Estimated by a model fitted to DFT

Q: What does ML-r2SCAN+rVV10 give for orthorhombic Pt2Ge3(100)/rhombohedral Pt3Te4(0001)?
A: The interfacial work of separation is 1.3 J/m2.

Task: estimate the ML-r2SCAN+rVV10 result for ZrC(001) with a Li(110) overlayer (remark: this method has passed no lab check, and failed one on pairs that react).
Answer: interfacial work of separation 1.6 J/m2